Surrogate-model predictions

{"formula": "wurtzite GaN", "case": "defect pair of oxygen in an interstitial position and a missing gallium atom", "xc": "ML-predicted HSE06", "remark": "shallow levels aren't counted", "transition level ε(1-/0) measured from the VBM [eV]": 1.64}
{"formula": "monoclinic ZrO2", "sg": "P21/c", "case": "Al on Zr's site next to W on Zr's site", "xc": "estimated HSE06", "remark": "shallow levels aren't counted", "transition level ε(2-/1-) measured from the VBM [eV]": 4.97}
{"formula": "bixbyite In2O3", "sg": "Ia-3", "case": "As on In's site next to P on O's site", "xc": "ML-predicted HSE06", "remark": "shallow levels aren't counted", "transition level ε(1+/3+) measured from the VBM [eV]": 1.54}
{"formula": "w-AlN", "case": "defect pair of a missing aluminum atom and lanthanum incorporated on the aluminum sublattice", "xc": "ML-predicted HSE06", "remark": "shallow levels aren't counted", "transition level ε(0/1+) measured from the VBM [eV]": 1.15}
{"formula": "hafnon (HfSiO4)", "case": "defect pair of molybdenum incorporated on the silicon sublattice and carbon incorporated on the hafnium sublattice", "xc": "ML-HSE06", "remark": "shallow levels aren't counted", "transition level ε(3-/2-) measured from the VBM [eV]": 5.83}
{"formula": "theta-Al2O3", "sg": "C2/m, no. 12", "case": "defect pair of sulfur incorporated on the oxygen sublattice and arsenic incorporated on the aluminum sublattice", "xc": "ML-estimated HSE06", "remark": "shallow levels aren't counted", "transition level ε(1+/2+) measured from the VBM [eV]": 3.23}
{"formula": "diamond-cubic Ge", "case": "defect pair of a substitutional tellurium impurity and a substitutional chlorine impurity", "xc": "ML-predicted HSE06", "remark": "shallow levels aren't counted", "transition level ε(1-/0) measured from the VBM [eV]": 0.75}
{"formula": "2H-WS2", "sg": "P63/mmc", "case": "Cd on W's site next to Nb on W's site", "xc": "ML-predicted HSE06", "remark": "shallow levels aren't counted", "transition level ε(3-/2-) measured from the VBM [eV]": 1.33}
{"formula": "beta-Ga2O3", "sg": "C2/m, no. 12", "case": "defect pair of tantalum incorporated on the gallium sublattice and scandium incorporated on the gallium sublattice", "xc": "ML-predicted HSE06", "remark": "shallow levels aren't counted", "transition level ε(1+/2+) measured from the VBM [eV]": 3.32}
{"formula": "2H-WSe2", "case": "defect pair of tantalum incorporated on the tungsten sublattice and boron incorporated on the tungsten sublattice", "xc": "surrogate HSE06", "remark": "shallow levels aren't counted", "transition level ε(3-/2-) measured from the VBM [eV]": 1.15}
{"formula": "baddeleyite-type HfO2", "case": "defect pair of chromium in an interstitial position and beryllium in an interstitial position", "xc": "estimated HSE06", "remark": "shallow levels aren't counted", "transition level ε(1-/0) measured from the VBM [eV]": 5.02}
{"formula": "diamond cubic Si", "case": "defect pair of a silicon interstitial and chromium in an interstitial position", "xc": "ML-predicted HSE06", "remark": "shallow levels aren't counted", "transition level ε(0/1+) measured from the VBM [eV]": 0.42}
{"formula": "periclase (MgO)", "case": "defect pair of a magnesium interstitial and hydrogen in an interstitial position", "xc": "surrogate HSE06", "remark": "shallow levels aren't counted", "transition level ε(1+/3+) measured from the VBM [eV]": 3.37}
{"formula": "4H-SiC", "sg": "P63mc, no. 186", "case": "defect pair of manganese in an interstitial position and ruthenium incorporated on the carbon sublattice", "xc": "surrogate HSE06", "remark": "shallow levels aren't counted", "transition level ε(2+/3+) measured from the VBM [eV]": 0.92}
{"formula": "fluorite CaF2", "case": "defect pair of yttrium incorporated on the calcium sublattice and phosphorus incorporated on the calcium sublattice", "xc": "ML-estimated HSE06", "remark": "shallow levels aren't counted", "transition level ε(4-/2-) measured from the VBM [eV]": 9.01}
{"formula": "beta-Si3N4", "case": "defect pair of chromium in an interstitial position and niobium incorporated on the silicon sublattice", "xc": "ML-HSE06", "remark": "shallow levels aren't counted", "transition level ε(2-/1-) measured from the VBM [eV]": 5.2}